Estimates, from a fitted model

# ML-estimated linear coefficient of thermal expansion [10⁻⁶ K⁻¹]; ML-estimated Debye temperature Θ_D [K]
PrBO3: 14 465
Sc$_{0.7}$Zr$_{0.3}$Al$_{3}$: 15 563
La$_{2}$ZnO$_{4}$: 12 381
LiCo$_{1.02}$Pb$_{0.98}$O$_{4}$: 15 347
Hf$_{2}$SiC [P6$_{3}$/mmc]: 7.7 412
Ta$_{6}$C$_{5}$: 5.9 512
Y$_{6}$Si$_{2}$B: 10 333
fluorine: 44 157
Mg$_{3}$Al$_{2}$Ge$_{3}$O$_{12}$: 6.7 665
Fe0.15Ni0.85: 12 454
YbSiGe: 14 299
Mn2La2O7: 10 482
MnIrNiCr: 12 419
Rb$_{6}$Si$_{9.8}$Ir$_{0.2}$O$_{23}$: 14 431
Hf$_{5}$N$_{2}$: 6.8 300
iron monoantimonide: 15 315